These calculated values have been blurred a little, so none is exact

Formula	Space group	Case	Theory	Remark	Result
2H-AlN	-	interstitial H atom and Y on the Al sublattice on neighbouring sites	approximate HSE06	-	transition level above valence band (+1/-1) 2.9 eV
α-quartz SiO2	P3221	C_Si-S_O complex	approximate HSE06	C_Si–S_O can rearrange into a lower defect	+1/0 thermodynamic level (from VBM) 2.06 eV
zinc-blende GaAs	-	V_Ga vacancy	approximate HSE06	v_Ga can rearrange into a lower defect	E(-1/-2) − E_VBM -0.04 eV
C	Fd-3m	Be at a site normally held by C and substitutional N on the C site side by side	approximate HSE06	-	(0/-1) level measured from the valence band maximum 1.66 eV
alpha-Al2O3	-	single H interstitial in the first coordination shell of the C_O substitutional defect	approximate HSE06	-	ε(+1/0) referenced to the valence band edge 2.38 eV
wurtzite ZnO	-	O vacancy directly beside Sn substituting for Zn	approximate HSE06	Sn_Zn–v_O(+4) may not be converged	thermodynamic +4/+2 level above the valence band 0.28 eV
zinc-blende InP	-	Ga on the P site	approximate HSE06	Ga_P(+1) can rearrange into a lower defect	E(+1/0) − E_VBM 0.41 eV
cuprite Cu2O	-	substitutional Zn on the Cu sublattice	approximate HSE06	-	+1/0 level, VBM-referenced 1.02 eV
wurtzite GaN	-	Ca on the Ga sublattice with Ge on the Ga sublattice as its nearest neighbour	approximate HSE06	-	location of ε(+1/0) above the valence band edge 0.35 eV
rock-salt MgO	-	Ti occupying one Mg site immediately neighbouring a vacancy on the Mg sublattice	approximate HSE06	-	transition level for +1/0 relative to the VBM 0.64 eV
β-Si3N4	-	single P atom replacing Si as a nearest neighbour of P at a site normally held by Si	approximate HSE06	-	+2/0 level relative to the VBM 2.79 eV
4H-SiC	-	complex of Ga replacing a Si atom and a C vacancy	approximate HSE06	-	E(+1/0) − E_VBM 2.3 eV
zircon, ZrSiO4	-	P on Si's site next to a vacancy of O	approximate HSE06	-	ε(+3/+1) − E_V 2.45 eV
monoclinic HfO2	-	single Mg atom replacing Hf as a nearest neighbour of a single Ca atom replacing Hf	approximate HSE06	the host may rearrange around Ca_Hf–Mg_Hf(0); the host may rearrange around Ca_Hf–Mg_Hf(-2)	energy of the 0/-2 transition above the valence band top 1.19 eV
rhombohedral LaAlO3	R-3c	Mg on Al's site next to a vacancy of La	approximate HSE06	the host may rearrange around Mg_Al–v_La(0)	0/-3 ionization level above the VBM 0.74 eV
orthorhombic Si2N2O	-	vacant Si site	approximate HSE06	a lower state of v_Si(+1) may be missing; v_Si can rearrange into a lower defect	location of ε(+1/0) above the valence band edge 1.18 eV